Please note that all values here are machine-learned estimates of the indicated method's results, not actual calculations or measurements. Some random noise has been added.

For Ge containing an interstitial Mo atom and substitutional Ba as nearest neighbours, estimated HSE06 gives the binding energy (energy released when two neutral defects form a neutral pair) as 2.39 eV.
Checked the estimated HSE06 trapping energy (energy released when the neutral cluster binds one more neutral interstitial) for an extra Ag atom between lattice sites attached to a vacancy whose nearest neighbours include four Zn in Ge (Fd-3m) and got 2.99 eV.
The estimated HSE06 prediction for the incremental binding energy (separate cluster and interstitial minus the combined complex, all neutral) of a single Ge4V defect in silicon after capturing a single Nb interstitial is 2.3 eV.
Question: For the AsV complex in silicon with interstitial N attached, what is the neutral-interstitial binding energy in estimated HSE06? Answer: 4.3 eV.
Based on estimated HSE06, the interstitial-to-cluster binding energy for a complex of one vacancy and four Te on adjoining lattice sites in Ge (Fd-3m) with interstitial S attached (remark: all defects neutral) is estimated at 1.0 eV.
The interstitial-to-cluster binding energy that estimated HSE06 assigns to the Cu interstitial held at the S4V cluster in silicon (remark: all defects neutral) is about 1.0 eV.
In this work, the overall cluster binding energy (all species neutral, positive when more stable than the fully separated parts) for a single Ge2B2V defect in Si at the estimated HSE06 level is 2.56 eV.
Result for the complex formed when an interstitial Cl atom joins a dopant-vacancy complex of composition GaV in silicon, estimated HSE06 level, neutral-interstitial binding energy: 4.30 eV.
The estimated HSE06 functional places the pairing energy (isolated neutral defects minus neutral pair, positive if bound) for a complex of Fe on the Si sublattice and substitutional Zr on the Si site at nearest-neighbour separation in SiGe at 0.72 eV.
